# Properties predicted by machine learning for known or invented materials

We ran ML-r2SCAN meta-GGA on intermetallic MgPd₃Au₂ (Cmmm) and found that its electrical resistivity times electron mean free path (ρ·λ) for transport along the best axis is 12.9 ×10⁻¹⁶ Ω m².

When intermetallic Ti₃TaNb₄ (Immm) is calculated with ML-r2SCAN meta-GGA, the electrical resistivity times electron mean free path (ρ·λ) for transport along the best axis is 6.01 ×10⁻¹⁶ Ω m².

We ran ML-r2SCAN meta-GGA on intermetallic Hf₃IrNi₂Mn₃ (P-62m) and found that its electrical resistivity times electron mean free path (ρ·λ) for transport along the best axis is 13.1 ×10⁻¹⁶ Ω m².

We ran ML-r2SCAN meta-GGA on As₃Ga₃Hf₅Os₂Zn₆ (I-42m) and found that its electrical resistivity times electron mean free path (ρ·λ) for transport along the best axis is 33.6 ×10⁻¹⁶ Ω m².

When La₁₀Sn₃Si₃ (lanthanum tin silicide) (P-62m) is calculated with ML-r2SCAN meta-GGA, the electrical resistivity times electron mean free path (ρ·λ) for transport along the best axis is 40.4 ×10⁻¹⁶ Ω m².

We ran ML-r2SCAN meta-GGA on intermetallic YNi₂Ga (Pmma) and found that its electrical resistivity times electron mean free path (ρ·λ) for transport along the best axis is 11.2 ×10⁻¹⁶ Ω m².

We ran ML-r2SCAN meta-GGA on CaRuRhP₂ (calcium ruthenium rhodium phosphide) (I-4m2) and found that its electrical resistivity times electron mean free path (ρ·λ) for transport along the best axis is 15.3 ×10⁻¹⁶ Ω m².

We ran ML-r2SCAN meta-GGA on intermetallic Co₄Ni₃Pt₅Rh₄ (P4/mmm) and found that its electrical resistivity times electron mean free path (ρ·λ) for transport along the best axis is 7.0 ×10⁻¹⁶ Ω m².